# Estimates from a network trained on simulations

* triclinic Li4O12Ti3Zn2Zr (space group P1): ML-HSE06 predicted smallest direct gap 4.62 eV